{"compound": "KLuW", "space_group": "P2/c, No. 13", "system": "evaluated at temperature T = 300 K", "method": "ML-DFT (r2SCAN)", "phonon thermal diffusivity Dph [mm²/s]": 0.9}
{"compound": "Ra3HfF10", "space_group": "Cmcm", "system": "at 300 K", "method": "ML-DFT (r2SCAN)", "phonon thermal diffusivity Dph [mm²/s]": 0.4}
{"compound": "B2(SO4)3", "space_group": "R-3", "system": "at 300 K", "method": "ML-r2SCAN+U", "phonon thermal diffusivity Dph [mm²/s]": 1.2}
{"compound": "BeZnS₂", "space_group": "P3m1, No. 156", "system": "evaluated at temperature T = 300 K", "method": "ML-r2SCAN+rVV10", "phonon thermal diffusivity Dph [mm²/s]": 15}
{"compound": "Sr₄N₂S", "space_group": "Cmcm, No. 63", "system": "evaluated at temperature T = 300 K", "method": "ML-DFT (r2SCAN)", "phonon thermal diffusivity Dph [mm²/s]": 1.1}
{"compound": "PbErCuSe₃", "space_group": "P2₁, No. 4", "system": "evaluated at temperature T = 300 K", "method": "ML-r2SCAN+rVV10", "phonon thermal diffusivity Dph [mm²/s]": 0.38}
{"compound": "Ni₃MoO₆", "space_group": "P2₁/m, No. 11", "system": "evaluated at temperature T = 300 K", "method": "ML-DFT (r2SCAN)", "phonon thermal diffusivity Dph [mm²/s]": 2.0}
{"compound": "BaSrMgO₃", "space_group": "Pnma, No. 62", "system": "evaluated at temperature T = 300 K", "method": "ML-r2SCAN+rVV10", "phonon thermal diffusivity Dph [mm²/s]": 1.6}
{"compound": "LiSiSe₂", "space_group": "Pna2₁, No. 33", "system": "evaluated at temperature T = 300 K", "method": "ML-DFT (r2SCAN)", "phonon thermal diffusivity Dph [mm²/s]": 2.1}
{"compound": "LiCuCdSnSe₄", "space_group": "I4̄, No. 82", "system": "evaluated at temperature T = 300 K", "method": "ML-r2SCAN+rVV10", "phonon thermal diffusivity Dph [mm²/s]": 2.5}
{"compound": "Mg₂CoSbO₆", "space_group": "I4/mmm, No. 139", "system": "evaluated at temperature T = 300 K", "method": "ML-r2SCAN+U", "phonon thermal diffusivity Dph [mm²/s]": 2.6}
{"compound": "SrNi₂(PO₄)₂", "space_group": "R3̄, No. 148", "system": "evaluated at temperature T = 300 K", "method": "ML-r2SCAN+U", "phonon thermal diffusivity Dph [mm²/s]": 1.0}
{"compound": "Rb2SrPuO4", "space_group": "P2/m", "system": "at 300 K", "method": "ML-r2SCAN+rVV10", "phonon thermal diffusivity Dph [mm²/s]": 1.9}
{"compound": "Cr2(SO4)3", "space_group": "Cm", "system": "at 300 K", "method": "ML-r2SCAN+U", "phonon thermal diffusivity Dph [mm²/s]": 0.9}
{"compound": "Ca2Ti4Co2Si2MoO19", "space_group": "C2/c", "system": "at 300 K", "method": "ML-r2SCAN+U", "phonon thermal diffusivity Dph [mm²/s]": 1.1}
{"compound": "silicon diphosphide", "space_group": "Pbam, No. 55", "system": "evaluated at temperature T = 300 K", "method": "ML-r2SCAN+rVV10", "phonon thermal diffusivity Dph [mm²/s]": 23}
{"compound": "K₂In₆Se₁₇", "space_group": "P3₁12, No. 151", "system": "evaluated at temperature T = 300 K", "method": "ML-r2SCAN+rVV10", "phonon thermal diffusivity Dph [mm²/s]": 0.33}
{"compound": "LiAlTa₄Se₈", "space_group": "F4̄3m, No. 216", "system": "evaluated at temperature T = 300 K", "method": "ML-DFT (r2SCAN)", "phonon thermal diffusivity Dph [mm²/s]": 4}
{"compound": "cupric chloride", "space_group": "C2/m, No. 12", "system": "evaluated at temperature T = 300 K", "method": "ML-r2SCAN+rVV10", "phonon thermal diffusivity Dph [mm²/s]": 2.6}
{"compound": "BaTcTeO₅F₂", "space_group": "P2₁/c, No. 14", "system": "evaluated at temperature T = 300 K", "method": "ML-DFT (r2SCAN)", "phonon thermal diffusivity Dph [mm²/s]": 0.6}
{"compound": "Ca₆AlN₅", "space_group": "P6₃/mcm, No. 193", "system": "evaluated at temperature T = 300 K", "method": "ML-DFT (r2SCAN)", "phonon thermal diffusivity Dph [mm²/s]": 2.1}
{"compound": "boehmite (aluminium oxyhydroxide)", "space_group": "Cmc2₁, No. 36", "system": "evaluated at temperature T = 300 K", "method": "ML-r2SCAN+U+rVV10", "phonon thermal diffusivity Dph [mm²/s]": 10}
{"compound": "Cu₃MnO₄", "space_group": "P6₃/m, No. 176", "system": "evaluated at temperature T = 300 K", "method": "ML-r2SCAN+U", "phonon thermal diffusivity Dph [mm²/s]": 2.7}
{"compound": "CdIn₈Sb₄Te₆Se", "space_group": "Pm, No. 6", "system": "evaluated at temperature T = 300 K", "method": "ML-r2SCAN+rVV10", "phonon thermal diffusivity Dph [mm²/s]": 2.1}